Estimated by a model fitted to DFT

zinc-blende cadmium telluride (F-43m), Sn–O complex (Sn(Cd)–O(i)) by ML-DFT-HSE06 -> complex binding energy (EF = Ev + Eg/2, positive means attraction) 0.17 eV
monoclinic HfO2 (P21/c), interstitial Cu next to interstitial Hf by ML-predicted DFT-HSE06 -> complex binding energy ((Cu(i)–Hf(i))^••••• from Cu(i)^• + Hf(i)^••••, positive means attraction) -0.3 eV